ML estimates for materials that may not exist (not first-principles results)

According to ML-DD-RSH-CAM, Se vacancy in Mg2Hg3SeS5 (I-4m2) (remark: further charges may be stable) has a transition level above valence band (0/-1) of 1.65 eV.
At the ML-HSE level, an Ac monovacancy in Rb2LaAcSe4 (P2/m) (remark: further charges may be stable) shows a transition level above valence band (0/-1) of 0.94 eV.
At the ML-HSE level, N on the Te site in Cs2InGaTe4 (I-4) (remark: further charges may be stable) shows a transition level above valence band (0/-1) of 0.64 eV.
According to ML-r2SCAN+rVV10 with HSE06 band edges, a Zr monovacancy in LiZrPdIn (F-43m) (remark: further charges may be stable) has a transition level above valence band (0/-1) of 0.15 eV.
According to ML-r2SCAN with HSE06 band edges, C on the N site in Nb3N5 (C2/c) (remark: further charges may be stable) has a transition level above valence band (0/-1) of 0.58 eV.
According to ML-HSE, Fe on the Cd site in CdBe2Se3 (Fdd2) (remark: further charges may be stable) has a transition level above valence band (0/-1) of 2.66 eV.
According to ML-r2SCAN with HSE06 band edges, In on Si's site in Cu2ZnSiS4 (I-42m) (remark: further charges may be stable) has a transition level above valence band (0/-1) of 0.21 eV.
According to ML-r2SCAN with HSE06 band edges, In on the Tb site in TbBi2O4Br (P4/mmm) (remark: further charges may be stable; 4f levels left out) has a transition level above valence band (0/-1) of 2.78 eV.